Surrogate-model predictions

With ML-r²SCAN+rVV10, we obtain for P42/mnm TaO2(110) on C2/m Ni3Sn4(001) an ideal work of separation of 1.19 J m-2.
With ML-r²SCAN+rVV10, we obtain for R-3m KYS2(10-14) on P-3m1 CaI2(0001) an ideal work of separation of 0.23 J m-2.
Calculations on P-6m2 TaN(10-11) on P-6m2 ZrTe(10-10) with ML-r²SCAN+rVV10 yield an ideal work of separation of 2.03 J m-2.
Calculations on rhombohedral Ba2NF (0001) with a zircon-type ZrSiO4 (100) overlayer with ML-r²SCAN+rVV10 yield an ideal work of separation of 1.15 J m-2.